Surrogate-model predictions

cubic boron nitride in F-43m, nearest-neighbor Cl_i–Cl_N pair
functional: estimated hybrid DFT (HSE06)
remark: shallow levels aren't counted
transition level above valence band (+1/-1): 5.56 eV

wurtzite AlN in P63mc, Ge on Al's site next to I on N's site
functional: surrogate hybrid DFT (HSE06)
remark: shallow levels aren't counted
transition level above valence band (+1/0): 4.83 eV

C in Fd-3m, interstitial Fe next to interstitial Fe
functional: estimated hybrid DFT (HSE06)
remark: shallow levels aren't counted
transition level below conduction band (+2/+1): 3 eV

monoclinic HfO2 in P21/c, N on O's site next to Te on O's site
functional: ML-hybrid DFT (HSE06)
binding energy (positive if they attract) (between neutral defects): 1.14 eV

A-type lanthanum sesquioxide, nearest-neighbor Ni_i–S_O pair
functional: ML-hybrid DFT (HSE06)
binding energy (positive if they attract) (S_O(+2) + Ni_i(+2) → S_O–Ni_i(+4)): 0.02 eV

corundum aluminum(III) oxide in R-3c, V_Al-mediated Re_Al diffusion, 1+ charge state
functional: ML-estimated hybrid DFT (HSE06)
migration barrier: 3.08 eV

α-quartz SiO2 in P3221, C on O's site next to Na on Si's site
functional: surrogate hybrid DFT (HSE06)
binding energy (positive if they attract) (C_O(-2) + Na_Si(-3) → C_O–Na_Si(-5)): -3.52 eV

β-Ga2O3 in C2/m, In on Ga's site next to interstitial Cu
functional: ML-hybrid DFT (HSE06)
remark: shallow levels aren't counted
transition level below conduction band (+1/-1): 0.13 eV

4H-carborundum in P63mc, V_Si-mediated Au_Si diffusion, 1+ charge state
functional: estimated DFT (r2SCAN)
migration barrier: 4.5 eV

monoclinic zirconium(IV) oxide in P21/c, nearest-neighbor H_i–W_Zr pair
functional: surrogate hybrid DFT (HSE06)
binding energy (positive if they attract) (W_Zr(+2) + H_i(+1) → W_Zr–H_i(+3)): -0.12 eV

rhombohedral yttrium oxide fluoride in R-3m, W_i diffusion, neutral charge state
functional: surrogate hybrid DFT (HSE06)
migration barrier: 1.78 eV

cassiterite (tin(IV) oxide), nearest-neighbor Fe_Sn–C_Sn pair
functional: ML-hybrid DFT (HSE06)
binding energy (positive if they attract) (C_Sn(0) + Fe_Sn(0) → C_Sn–Fe_Sn(0)): 0.35 eV

elemental silicon-I, nearest-neighbor Fe_i–Ag_Si pair
functional: ML-estimated hybrid DFT (HSE06)
remark: shallow levels aren't counted
transition level above valence band (+1/0): 0.53 eV

beta-trisilicon tetranitride, nearest-neighbor Na_i–Hf_Si pair
functional: ML-estimated hybrid DFT (HSE06)
remark: shallow levels aren't counted
transition level above valence band (+1/0): 3.96 eV

ordered zinc blende SiGe in F-43m, Co_i diffusion, 1+ charge state
functional: estimated DFT (r2SCAN)
migration barrier: 0.56 eV

HfZrO4 in Pc, B on Zr's site next to W on Hf's site, an ordered alloy
functional: surrogate hybrid DFT (HSE06)
remark: shallow levels aren't counted
transition level above valence band (+4/+3): 0.24 eV

wurtzite GaN in P63mc, Li on Ga's site next to interstitial Co
functional: estimated hybrid DFT (HSE06)
binding energy (positive if they attract) (Fermi level at the conduction band's bottom): 1.93 eV

zircon-type hafnium(IV) silicate in I41/amd, Te_i diffusion, 2- charge state
functional: ML-predicted DFT (r2SCAN)
migration barrier: 0.73 eV

tetragonal germanium(IV) oxide, nearest-neighbor Zr_Ge–Sc_Ge pair
functional: ML-predicted hybrid DFT (HSE06)
binding energy (positive if they attract) (Sc_Ge(-1) + Zr_Ge(0) → Sc_Ge–Zr_Ge(-1)): 0.1 eV

rock salt magnesium monoxide, nearest-neighbor V_O–V_Mg pair
functional: ML-predicted hybrid DFT (HSE06)
binding energy (positive if they attract) (Fermi level at the conduction band's bottom): 0.02 eV

bixbyite diindium trioxide in Ia-3, nearest-neighbor I_O–Ga_In pair
functional: ML-hybrid DFT (HSE06)
remark: shallow levels aren't counted
transition level below conduction band (+3/+1): 1.94 eV

rutile titanium(IV) oxide, nearest-neighbor Fe_i–F_i pair
functional: ML-hybrid DFT (HSE06)
binding energy (positive if they attract) (F_i(0) + Fe_i(+3) → F_i–Fe_i(+3)): 0.3 eV

zinc blende gallium monoarsenide in F-43m, nearest-neighbor Ga_i–C_As pair
functional: ML-hybrid DFT (HSE06)
remark: shallow levels aren't counted
transition level below conduction band (+2/0): 0.74 eV

zinc blende ZnSe in F-43m, nearest-neighbor In_Zn–Cd_Zn pair
functional: ML-estimated hybrid DFT (HSE06)
binding energy (positive if they attract) (Cd_Zn(0) + In_Zn(+1) → Cd_Zn–In_Zn(+1)): 0.06 eV

Cu2O in Pn-3m, Pt migration by the interstitial mechanism, cuprite, charge +2
functional: ML-hybrid DFT (HSE06)
migration barrier: 1.13 eV

zinc blende cadmium(II) telluride in F-43m, V_Te-mediated F_Te diffusion, 1- charge state
functional: estimated DFT (r2SCAN)
migration barrier: 1.69 eV

monoclinic indium gallium zinc oxide in P2/m, nearest-neighbor V_Zn–Sc_Zn pair, ordered alloy phase
functional: surrogate hybrid DFT (HSE06)
binding energy (positive if they attract) (Sc_Zn(+1) + v_Zn(0) → Sc_Zn–v_Zn(+1)): 0.3 eV

2H-WSe2 in P63/mmc, Na on W's site next to interstitial O
functional: ML-estimated hybrid DFT (HSE06)
remark: shallow levels aren't counted
transition level above valence band (+1/0): 0.14 eV